Estimated by a model fitted to DFT

Compound  Symmetry  Case  Functional  Remark  Result
BeO  P6₃mc, #186  migration of the Ru interstitial, wurtzite, charge state +2  ML-estimated r2SCAN  -  migration barrier 2.16 eV
ZrN  Fm-3m  Pd migration by the vacancy mechanism, rock-salt, on Zr's site, paired with a vacancy of Zr  ML-estimated r2SCAN  -  migration barrier 3.11 eV
diamond cubic Si  Fd3̄m, #227  defect pair of a Bi substitutional and a Na substitutional  ML-predicted HSE06  shallow levels aren't counted  transition level above valence band (0/-1) 1.08 eV
La₂O₃  P3̄m1, #164  O-vacancy-assisted migration of O-site S, hexagonal, charge state -2  ML-HSE06  -  migration barrier 2.37 eV
InGaZnO₄  P2/m, #10  defect pair of O-site As and O on the In site, ordered alloy  ML-HSE06  -  binding energy (positive if they attract) (As_O(0) + O_In(0) → As_O–O_In(0)) 2.57 eV
HfO2  Pca21  In migration by the interstitial mechanism, polar orthorhombic, charge +3  surrogate r2SCAN  -  migration barrier 2.02 eV
2H-MoS2  P63/mmc  vacancy of S next to interstitial vanadium (V, which isn't a vacancy)  ML-predicted HSE06  -  binding energy (positive if they attract) (v_S(-1) + vanadium_i(0) → v_S–vanadium_i(-1)) 2.15 eV
cuprite (Cu₂O)  -  defect pair of Cu-site Ba and Cu-site Mg  ML-predicted HSE06  -  binding energy (positive if they attract) (Fermi level at the valence band's top) -0.15 eV
anatase (TiO₂)  -  defect pair of an O monovacancy and a Ti interstitial  surrogate HSE06  shallow levels aren't counted  transition level above valence band (+6/+5) 2.83 eV
wurtzite AlN  P6₃mc, #186  defect pair of N-site C and a N interstitial  estimated HSE06  -  binding energy (positive if they attract) (C_N(+1) + N_i(+1) → C_N–N_i(+2)) 3.13 eV
HfSiO₄  I4₁/amd, #141  defect pair of Si-site Al and Hf-site In  estimated HSE06  -  binding energy (positive if they attract) (Fermi level at mid-gap) -0.33 eV
β-Ga₂O₃  C2/m, #12  defect pair of Ga-site Be and Ga-site Re  estimated HSE06  -  binding energy (positive if they attract) (Be_Ga(-1) + Re_Ga(+2) → Be_Ga–Re_Ga(+1)) 0.96 eV
SiC  P6₃mc, #186  migration of the Co interstitial, 4H, charge state -1  estimated r2SCAN  -  migration barrier 1.79 eV
monoclinic ZrO₂  P2₁/c, #14  defect pair of Zr-site W and a C interstitial  ML-estimated HSE06  -  binding energy (positive if they attract) (W_Zr(+2) + C_i(+4) → W_Zr–C_i(+6)) -1.18 eV
alpha-Al₂O₃  -  defect pair of Al-site La and O-site S  estimated HSE06  shallow levels aren't counted  transition level above valence band (+1/0) 2.14 eV
C  Fd3̄m, #227  defect pair of a Be interstitial and a H interstitial  ML-HSE06  -  binding energy (positive if they attract) (Be_i(0) + H_i(0) → Be_i–H_i(0)) 2.39 eV